Estimates for ideal, clean interfaces

crystal, theory, remark, work of interfacial separation [J m⁻²]
Cmcm NbB(010) on Pnma IrGe(001), estimated r2SCAN+rVV10, -, 4
fcc Co(111) on a γ-AgI(110) substrate, estimated r2SCAN+rVV10, this method failed a lab check: work of separation, 1.2
C2/m Ni3Sn4(001) on P-3m1 SrMg2As2(0001), estimated r2SCAN+rVV10, this method failed a lab check: work of separation, 1.1
tetragonal TiAl(001) on a tetragonal Ca4As2O(001) substrate, estimated r2SCAN+rVV10, this method failed a lab check: work of separation, 1.4
CsCl-type YbIn(100) on an orthorhombic FeAl6(001) substrate, estimated r2SCAN+rVV10, -, 2.3
cubic BP(111)B on an antifluorite Na2O(111) substrate, estimated r2SCAN+rVV10, -, 1.4
cubic MgAg(110) on a face-centered cubic Ag(110) substrate, estimated r2SCAN+rVV10, -, 2
β-Mo2N(001) on an orthorhombic CsS(011) substrate, estimated r2SCAN+rVV10, this method failed a lab check: work of separation, 1.2
tetragonal Sn(100) on a cubic BP(110) substrate, estimated r2SCAN+rVV10, this method failed a lab check: work of separation, 1.3
orthorhombic SrSn(001) on an α-BiNbO4(100) substrate, estimated r2SCAN+rVV10, this method failed a lab check: work of separation, 1.4
I4/mcm TlInSe2(100) on Pnma SnSe(100), estimated r2SCAN+rVV10, -, 0.3
cubic LaCd(100) on a CsCl-type PrHg(111) substrate, estimated r2SCAN+rVV10, -, 1.9